Throughout this document, values are a machine-learned model's estimates of what the named functional would produce, not calculations or measurements. Some random noise has been added.

The ML-estimated DFT-HSE06 value of the binding energy (positive if they attract) (between neutral defects) for the Cu_Si–Ni_i pair in silicon is 1.8 eV.
For the trapping energy (energy released when the neutral cluster binds one more neutral interstitial) of interstitial N added to the Te2V cluster in germanium, ML-estimated DFT-HSE06 yields 1.80 eV.
The entry for silicon-I containing one Ag atom in an interstitial position attached to a dopant-vacancy complex of composition AsV records the ML-estimated DFT-HSE06 interstitial detachment energy (cost of moving the added interstitial far from the cluster, all species neutral) as about 4.2 eV.
The predicted E_bind (isolated defects minus complex) for neutral defects for Mn on Ge's site next to interstitial vanadium in diamond-cubic Ge (Fd-3m), using ML-estimated DFT-HSE06, is 2.92 eV.
The ML-estimated DFT-HSE06 number for the total neutral-cluster binding energy of a vacant site bordered by two Ga and one Sn in substitutional positions in diamond cubic Si is about 3.63 eV.
If ML-estimated DFT-HSE06 is used for interstitial Al next to interstitial Co in diamond-cubic Ge (Fd-3m), the resulting binding energy of the complex (neutral defects, energy cost of separating the pair) is about 1.3 eV.
Turning to the W-Co pair (W_i–Co_i) in germanium, the ML-estimated DFT-HSE06 pair binding energy for neutral pair from neutral constituents (energy released on pairing) amounts to about 1.2 eV.
Method: ML-estimated DFT-HSE06; property: complex binding energy (neutral pair from neutral constituents, positive means attraction); structure: a defect pair of a substitutional Br impurity at the Si site and Fe at an interstitial site in zinc-blende SiGe (atomically ordered alloy); value: 1.6 eV.
The E_bind for neutral pair from neutral constituents (positive = bound) for the In_Ge–Fᵢ center in α-Ge, according to ML-estimated DFT-HSE06, is 0.9 eV.
For a system consisting of a cluster of two Sn substituted next to a vacancy in diamond-cubic Ge with the C_i defect attached, the ML-estimated DFT-HSE06 attachment energy (one extra neutral interstitial joining a neutral cluster, positive if bound) is 4.16 eV.
In the case of the (Hf_i + Te_Si) complex in silicon-I, the complex binding energy for neutral pair from neutral constituents (energy cost of separating the pair) from ML-estimated DFT-HSE06 is 0.6 eV.
Property: pair binding energy (isolated defects minus complex) for neutral defects; system: the (Br_Ge + Hf_Ge) complex in α-Ge; ML-estimated DFT-HSE06 value: about 2.2 eV.
ML-estimated DFT-HSE06 puts the E_bind for neutral pair from neutral constituents (positive = bound) for a pair made of a La substitutional on Si and Sc in an interstitial position in zincblende SiGe (an ordered alloy) at 2.4 eV.
Entry for an interstitial aluminum atom next to an interstitial carbon atom in zinc-blende Si0.5Ge0.5 (alloy with ordered site occupancy): ML-estimated DFT-HSE06 binding energy (positive if they attract) (between neutral defects) = 1.9 eV.
ML-estimated DFT-HSE06 interstitial trapping energy for a single F interstitial bound to the dopant-decorated vacancy C4V in Si (remark: all defects neutral): 1.6 eV.
Entry for In on Si's site next to Na on Si's site in diamond cubic Si (Fd-3m): ML-estimated DFT-HSE06 complex binding energy (neutral defects, > 0 is attractive) = 1.5 eV.
The short answer is that the ML-estimated DFT-HSE06 binding energy of the complex for neutral defects (> 0 is attractive) for As on Si's site next to Mo on Si's site in diamond cubic Si (Fd-3m) is 1.7 eV.
